crystal & symmetry & case & functional & remark & result \\
\hline
tetragonal Ag$_{2}$BeGeS$_{4}$ & I$\bar{4}$ & germanium-on-sulfur antisite defect (GeS) & ML-DFT-HSE06 & further charges may be stable & transition level above valence band (0/-1) 1.72 eV \\
amorphous SiCN:H (38 at.% Si, 14 at.% C, 31 at.% N and 17 at.% H, 2.983 g/cm3) & - & - & ML-DFT-r2SCAN & a learned potential made the glass & static dielectric constant 9.1 \\
Na2Cu2US4 & C2/m & - & ML-DFT-r2SCAN & - & shear modulus 24.3 GPa \\
amorphous AsSbSe (atomic ratio As:Sb:Se = 26:15:59) & - & - & ML-r2SCAN+rVV10 & a learned potential made the glass & density 4.73 g/cm³ \\
Ag$_{3}$PS$_{4}$ (100) [Pmn2$_{1}$]/Sr$_{2}$SnS$_{4}$ (100) [Ama2] stack & - & - & ML-r2SCAN+rVV10 & this method failed a lab check & work of separation 0.61 J/m² \\
(112) tetragonal Ba$_{2}$CaYbMg$_{15}$ surface & P4mm & - & ML-r2SCAN+rVV10 & - & surface energy 0.77 J/m2 \\
amorphous Y47Sb7Se26Al20 & - & - & ML-r2SCAN with HSE06's shift & a learned potential made the glass; this method failed a lab check & predicted Tauc gap 2.29 eV \\
P63/mmc Cr2AlC(0001) on P63/mmc InGaO3(10-12) & - & - & ML-r2SCAN+rVV10 with HSE06 band edges & this method failed a lab check & electron barrier -0.14 eV \\
orthorhombic Ca$_{3}$Be$_{3}$CoN$_{5}$ & Pnma & - & ML-DFT-r2SCAN & - & mean electron effective mass 3.4 m_e \\
MgGaRhO4 & P4122 & - & ML-DFT-r2SCAN & without LO-TO splitting & highest zone-center phonon frequency 685 cm-1 \\
cubic CoAsTe & P2$_{1}$3 & - & ML-DFT-r2SCAN & - & mean electron effective mass 2.07 m_e \\
crystalline Ta$_{3}$Ni/ZrO$_{2}$ interface, with 7 interfacial O atoms per nm² & - & - & ML-DFT-r2SCAN & a learned potential made the glass; this method failed a lab check & effective work function 3.88 eV \\
(100) cubic Y$_{2}$MgV$_{6}$Zn$_{9}$Rh$_{16}$ surface & Fm$\bar{3}$m & - & ML-RPBE & - & adsorption energy of H by RPBE -0.57 eV \\
triclinic C$_{14}$H$_{14}$O$_{6}$ & P$\bar{1}$ & - & ML-r2SCAN+rVV10 & - & predicted band gap 2.79 eV \\
orthorhombic Y$_{2}$PdSi & Amm2 & - & ML-DFT-r2SCAN & - & phonon-limited resistivity at 300 K 67 μΩ cm \\
InSb–AlAsSb (Sb fraction 0.9375) heterointerface, coherently strained to (001)-oriented GaSb & - & - & ML-HSE06 with spin–orbit coupling & this method failed a lab check & hole barrier from the first layer into the second 0.78 eV \\